Compound, Symmetry, Theory, Result
Mg2Sb2La3, I4/mmm, ML-r²SCAN, formation energy -0.89 eV/atom
MgGe2Br6, C2/m, ML-r2SCAN+rVV10, hole mass 1.46 m_e
CoMnTe2, P-3m1, ML-r²SCAN, plasma frequency 3.01 eV
Sr2Y6Mo13O50, Pbcn, ML-HSE06, static dielectric constant 8.1